ML-DFT-r2SCAN gives tetragonal Sr2MgSn8 in No. 123 a highest plasma frequency of 5.84 eV.
ML-DFT-r2SCAN predicts that Ca3AsIn3 in P3112 has a highest plasma frequency of 2.89 eV.